# Learned estimates of DFT results for known or invented materials

| Compound | Symmetry | System | Functional | Remark | Result |
|---|---|---|---|---|---|
| WRh3 contact to O-terminated diamond (110) | - | - | ML-r2SCAN with HSE06 band edges | this method failed a lab check | electron Schottky barrier 3.5 eV |
| orthorhombic YSbSe4 | No. 31 | Ti_Y defect | ML-r2SCAN+rVV10 with HSE06 band edges | further charges may be stable | trap level E_t − E_v (0/−) 1.0 eV |
| platinum (111) deposited on zinc metatitanate (0001) | - | - | ML-r2SCAN+rVV10 | this method failed a lab check | interface separation energy 1.3 J m⁻² |
| Yb3Ge5 on Si(111), with segregated F | - | - | ML-DFT (r2SCAN) | - | interfacial energy γ -1.1 J m⁻² |
| Nb3Sb contact to AlGaN2 (000-1) | - | - | ML-DFT (r2SCAN) | - | interfacial energy γ 0.8 J m⁻² |
| tetragonal intermetallic VCo6Ga | No. 123 | - | ML-DFT (r2SCAN) | - | enthalpy of formation -0.1 eV atom⁻¹ |
| P-3m1 AgScSe2(0001) on Imm2 SrSi6N8(110), fit 2 | - | - | ML-r2SCAN+rVV10 with HSE06 band edges | - | valence band offset of AgScSe2 with respect to SrSi6N8 1.4 eV |
| tetragonal strontium zinc germanide SrZnGe3 | No. 129 | - | ML-DFT (r2SCAN) | - | enthalpy of formation -0.3 eV atom⁻¹ |
| monoclinic calcium yttrium aluminum phosphide Ca9YAl6P19 | No. 4 | Va_Ca defect, Δμ at the growth limit of lowest defect ΔH_f | ML-r2SCAN with HSE06 band edges | further charges may be stable | energy of defect formation with the Fermi level at the gap centre 1.6 eV |
| amorphous silicon hafnium aluminum oxynitride (Hf/(Si+Hf+Al) = 0.31, Al/(Si+Hf+Al) = 0.27, N/(N+O) = 0.26) | - | - | ML-r2SCAN with HSE06's shift | a learned potential made the glass; this method failed a lab check | estimated Tauc bandgap E_g 4.5 eV |
| SnP3 on Si(111) | - | - | ML-DFT (r2SCAN) | - | interfacial energy γ 0.4 J m⁻² |
| cubic zinc sulfide (110)/Ag2BaSnSe4 (010) junction | - | - | ML-r2SCAN+rVV10 with HSE06 band edges | - | valence band offset of ZnS with respect to Ag2BaSnSe4 -1.7 eV |
| P63/mmc Sr(10-11) on Pnma YAlO3(110), fit 2 | - | - | ML-r2SCAN+rVV10 | this method failed a lab check | interface separation energy 1.4 J m⁻² |
| triclinic BaAg2Sb2Ir2Se10 | No. 2 | Va_Se defect, Δμ at the growth limit of lowest defect ΔH_f | ML-r2SCAN+rVV10 with HSE06 band edges | further charges may be stable | energy of defect formation with the Fermi level at the gap centre 1.1 eV |
| amorphous SiO2/HfO2 with an oxide layer of 50% Al and 50% Sn, at 3.6×10¹⁴ cations/cm² | - | - | ML-DFT (r2SCAN) | a learned potential made the glass; this method failed a lab check; the HfO2 is largely crystalline | V_th shift 0.05 V |
| monoclinic sodium yttrium hafnium sulfide Na2Y2HfS6 | No. 12 | temperature: 300 | ML-DFT (r2SCAN) | - | direction-averaged phonon thermal conductivity of the isotopically pure crystal at 300 K from the Boltzmann transport equation with r2SCAN 2.6 W/m-K |
| orthorhombic intermetallic Zr3Cu4Ru2 | No. 63 | - | ML-DFT (r2SCAN) | - | compression modulus 163 GPa |
| amorphous Zn0.83Ge0.1Zr0.07O1.17 | - | - | ML-DFT (r2SCAN) | a learned potential made the glass | low-frequency dielectric constant 13 |
| hafnium diboride contact to silicon (001), with interfacial Au | - | - | ML-r2SCAN with HSE06 band edges | this method failed a lab check | electron Schottky barrier 0.5 eV |
| orthorhombic Zn2GeO4(100) surface | No. 62 | - | ML-DFT-PBEsol | - | specific surface energy 0.7 J m⁻² |
| Cr | Im-3m | dilute Rh solute | ML-DFT (r2SCAN) | - | solution energy relative to the elemental solute 0.2 eV |
| amorphous Ni0.58Al0.25P0.17 | - | - | ML-DFT (r2SCAN) | a learned potential made the glass | mass per unit volume 6.5 g/cm³ |
| monolayer α-In2Se3 (tetrahedral In down) on PtTe | - | - | ML-r2SCAN+rVV10 | - | unrelaxed work of separation W_sep 0.3 J m⁻² |
| monoclinic thallium lutetium tungsten oxide TlLuW2O8 | No. 15 | - | ML-DFT (r2SCAN) | - | high-frequency dielectric constant ε_∞ (r2SCAN) 4.7 |
| sodium chloride (110) deposited on TmMg (100) | - | - | ML-r2SCAN+rVV10 | this method failed a lab check | interface separation energy 0.9 J m⁻² |
| hexagonal ordered Rb0.5Li1.5Si2S5 | No. 174 | - | ML-r2SCAN+rVV10 | - | compression modulus 22 GPa |
| monoclinic rubidium magnesium tin sulfide Rb2MgSnS4 | No. 14 | - | ML-r2SCAN+rVV10, quasi-harmonic to first order | - | r2SCAN-calculated average linear thermal expansivity at T = 300 K 25 10⁻⁶/K |
| hexagonal intermetallic LaRe2 | No. 194 | - | ML-DFT (r2SCAN) | - | resistivity ρ at 300 K 78 μΩ·cm |
| triclinic zirconium copper molybdenum sulfide Zr2Cu2Mo13S20 | No. 2 | - | ML-DFT (r2SCAN) | - | optical permittivity ε_opt 15 |
| amorphous Ta44Sb39Al9Sr8 oxide | - | - | ML-hybrid DFT (HSE06) | a learned potential made the glass | estimated electronic band gap taking tail states into account 4.4 eV |
| monoclinic NaHgS2O5 | No. 11 | - | ML-r2SCAN+rVV10 | - | enthalpy of formation -1.3 eV atom⁻¹ |
| rhombohedral tantalum vanadium fluoride TaVF6 | No. 166 | - | ML-r2SCAN+U | - | enthalpy of formation -3.2 eV atom⁻¹ |